Surrogate-model predictions

{"compound": "zinc(0001)/germanium dioxide (0001) (quartz structure)", "method": "estimated r2SCAN+rVV10", "remark": "this method failed a lab check: a work of adhesion's change between two substrates", "ideal work of separation (W_sep) [J/m²]": 0.3}